Machine-learning estimates, not calculations

wurtzite GaN, Ba on Ga's site next to O on N's site; estimated HSE06 (remark: shallow levels aren't counted); ε(+1/0) − E_V: 0.57 eV
zinc-blende AlAs, extra H atom between lattice sites and the Al monovacancy side by side; ML-HSE06; pair binding energy for a Fermi level at the valence band's top: 1.19 eV
β-Si3N4, nearest-neighbor pair of a Zr atom occupying a Si site and I on the N site; surrogate HSE06; binding energy evaluated at the valence band's top: 0.59 eV
ZrSiO4 [I41/amd], substitutional F on the O sublattice next to a La atom occupying a Si site; ML-estimated HSE06; defect-pair binding energy for F_O(+1) + La_Si(+1) → F_O–La_Si(+2): 0.7 eV
diamond (C), N atom at an interstitial site beside a missing C atom; estimated HSE06; binding energy (positive if they attract) (v_C(-1) + N_i(0) → v_C–N_i(-1)): 6.15 eV
wurtzite ZnO, B_Zn-Ca_Zn complex; ML-predicted HSE06; binding energy of the neutral pair: 0.29 eV
α-quartz SiO2, nearest-neighbour configuration of the Sn-on-Si substitution and Ba at a site normally held by Si; surrogate HSE06; binding energy (positive if they attract) (Ba_Si(-2) + Sn_Si(0) → Ba_Si–Sn_Si(-2)): 0.13 eV
InGaZnO4 [P2/m], calcium on the gallium site paired with niobium substituting for zinc, an ordered alloy; ML-predicted HSE06 (remark: shallow levels aren't counted); transition level above valence band (+2/+1): 2.48 eV
tetragonal SrTiO3 [I4/mcm], O_Sr-Sb_Ti pair; surrogate HSE06; pair binding energy (O_Sr(+2) + Sb_Ti(+1) + h⁺ → O_Sr–Sb_Ti(+4)): 0.14 eV
m-HfO2, N substituting for O with N substituting for O as its nearest neighbour; ML-estimated HSE06; equilibrium binding energy at the host's own trapped hole's level: -2.02 eV
molybdenite (MoS2) [P63/mmc], B substituting for Mo and the Mn interstitial side by side; estimated HSE06; pair binding energy at total charge -1: 2.77 eV
SiC [P63mc], 0 state of Mg interstitial, 4H; ML-predicted r2SCAN; energy barrier for diffusion (excluding formation): 1.96 eV
BAs [F-43m], vacancy-mediated Ba diffusion, zinc-blende, on B's site, paired with a vacancy of B, charge -2; ML-estimated r2SCAN; kinetic barrier to long-range diffusion: 3.65 eV
zinc-blende GaAs, Be_Ga-Ni_Ga complex; ML-HSE06 (remark: shallow levels aren't counted); thermodynamic 0/-1 level above the valence band: 0.1 eV
InGaAs2 [P-4m2], diffusing Ag interstitials with charge +2, ordered zinc-blende; estimated HSE06; energy barrier for diffusion (excluding formation): 0.5 eV
garnet Y3Al5O12, diffusing Zr interstitials [+4]; surrogate r2SCAN; migration energy: 1.65 eV